Rough figures, taken from calculations and perturbed at random.

The approximate r²SCAN prediction for the vacancy formation energy (E_vf) of Ge migration by the vacancy mechanism in W (Im-3m, bcc, on W's site, paired with a vacancy of W) is about 3.52 eV.
Note on the Pt–vacancy pair moving on the W sublattice in wolfram (W): vacancy formation energy (E_vf) with approximate r²SCAN is about 3.84 eV.
As for Re migration by the vacancy mechanism in Ni (Fm-3m, fcc, on Ni's site, paired with a vacancy of Ni), the vacancy formation energy (E_vf) with approximate r²SCAN comes out at about 1.76 eV.
Approximate r²SCAN vacancy formation energy (E_vf) for Ag migration by the vacancy mechanism in Ti (P63/mmc, hcp, on Ti's site, paired with a vacancy of Ti): 2.0 eV.
Turning to the Cr–vacancy pair moving on the W sublattice in wolfram (W) (remark: The final single points moved r2SCAN's barrier by +0.25 eV, so it depends on the k-points, or on which electronic state a run finds), the approximate r²SCAN vacancy formation energy (E_vf) amounts to about 3.8 eV.
Q: What is the approximate r²SCAN vacancy formation energy (E_vf) for the Pt–vacancy pair moving on the Rh sublattice in metallic rhodium (Rh)? A: about 2.0 eV.
Approximate r²SCAN puts the vacancy formation energy (E_vf) for Au migration by the vacancy mechanism in Ir (Fm-3m, fcc, on Ir's site, paired with a vacancy of Ir) at about 1.70 eV.
The entry for Re migration by the vacancy mechanism in W (Im-3m, bcc, on W's site, paired with a vacancy of W) (remark: The final single points moved r2SCAN's barrier by +0.27 eV, so it depends on the k-points, or on which electronic state a run finds) records the approximate r²SCAN vacancy formation energy (E_vf) as 4.09 eV.
